{"compound": "Hf", "space_group": "P63/mmc", "system": "P as a dilute alloying solute", "method": "ML-r2SCAN meta-GGA", "heat of solution with respect to the pure elemental solute [eV]": -0.81}
{"compound": "Pt", "space_group": "Fm-3m", "system": "dilute Rh solute", "method": "ML-r2SCAN meta-GGA", "heat of solution with respect to the pure elemental solute [eV]": -0.20}